- Rb2WI6 (space group C2/m), (100) surface, from the bulk band edges: ML-r²SCAN+U+rVV10 ionization potential 6.0 eV
- (0001)-oriented Lu3CuO5 surface (space group P31m), from the bulk band edges: ML-HSE ionization potential 5.6 eV